Wherever a method is named below, the value is a machine-learned estimate of what it would give, not a calculation or measurement. Some random noise has been added.

The relaxed work of separation (impurity left on the energetically preferred surface) that surrogate r2SCAN assigns to a film of Au(111) on VSi2(0001) (C40 structure) with 13.2 atoms of Zr per square nanometre at the interface (remark: not checked against measurements) is 3.25 J m⁻².
For the relaxed work of separation (cost per unit area of detaching the film, with the impurity on the more favourable face) of the Pb(001)/LiNbO3(11-20) (lithium niobate structure) interface with 2.4 O atoms per square nanometre (remark: this method failed a lab check: a work of adhesion's change between two substrates), surrogate r²SCAN+rVV10 yields 0.70 J m⁻².
Applied to TiSi(210) (FeB structure) covered first with 3/4 ML of B and then with CuAu(101) (remark: not checked against measurements), surrogate r2SCAN gives the film-substrate work of separation (including relaxation, with the impurity remaining on the surface where it is more stable) as 2.1 J m⁻².
Turning to the Y(0001)/MgO(001) (rock salt structure) interface after the addition of 14.2 N atoms per square nanometre (remark: this method failed a lab check: a work of adhesion's change between two substrates), the surrogate r²SCAN+rVV10 relaxed film-substrate work of separation amounts to 0.4 J m⁻².
According to surrogate r2SCAN, the work of adhesion (energy per area to part the interface into relaxed surfaces, leaving the impurity where the energy is lower) for an interface holding 3.8e14 F atoms per square centimetre between Co(0001) and Ga2O3(100) (β-gallia structure) (remark: not checked against measurements) equals 0.2 J m⁻².
The surrogate r²SCAN+rVV10 data give the relaxed interfacial work of separation for Ta(110)/N-terminated Ta2N(-12-11) (ε-Fe2N structure) with 2.9 atoms of N per square nanometre between film and substrate (remark: this method has passed no lab check, and failed one on pairs that react) as 4.19 J m⁻².
According to surrogate r²SCAN+rVV10, the film-substrate work of separation (including relaxation, with the impurity remaining on the surface where it is more stable) for the W(110)/SrO-terminated SrTiO3(001) (cubic perovskite structure) interface after the addition of 4.9 atoms of Mg per square nanometre (remark: this method failed a lab check: a work of adhesion's change between two substrates) equals 1.7 J m⁻².
With exchange and correlation described by surrogate r2SCAN, the interfacial work of separation for the Ag(111)/SiO2(111) (α-cristobalite structure) boundary decorated with B at an areal density of 2.9 nm^-2 (remark: not checked against measurements) is 0.58 J m⁻².
Evaluating the relaxed adhesion energy (work per area to split the interface, minimized over which surface keeps the impurity) for the Pt(001)/Li-terminated LiAlO2(101) (γ-LiAlO2 structure) junction incorporating 4.0 N atoms per square nanometre (remark: this method failed a lab check: a work of adhesion's change between two substrates) with surrogate r²SCAN+rVV10 gives 1.0 J m⁻².
Within the surrogate r²SCAN+rVV10 approximation, the work of separation after relaxation for the Ni(001)-on-N-terminated TaN(11-21) (ε-TaN structure) interface carrying 3.8 O atoms per square nanometre (remark: this method has passed no lab check, and failed one on pairs that react) takes the value about 1.8 J m⁻².
We report the surrogate r2SCAN interfacial work of separation for the interface between Bi(0001) and ThO2(111) (fluorite structure) containing Cl at 3.3 atoms per nm² (remark: not checked against measurements) as about 0.31 J m⁻².
The surrogate r²SCAN+rVV10 data give the relaxed film-substrate work of separation for the interface between Pt(111) and ZnO(10-10) (wurtzite structure) containing H at 2.0 atoms per nm² (remark: this method failed a lab check: a work of adhesion's change between two substrates) as 1.72 J m⁻².
In surrogate r²SCAN+rVV10, the relaxed work of separation (cost per unit area of detaching the film, with the impurity on the more favourable face) associated with Ru(0001) on BaSO4(100) (baryte structure) with 8.4 atoms/nm² of H between them (remark: this method failed a lab check: a work of adhesion's change between two substrates) is 0.7 J m⁻².
In surrogate r2SCAN, the relaxed work of separation associated with an interface holding 8.7 atoms of S per square nanometre between TiN(001) and LaAlO3(11-20) (rhombohedral perovskite structure) (remark: not checked against measurements) is 0.26 J m⁻².
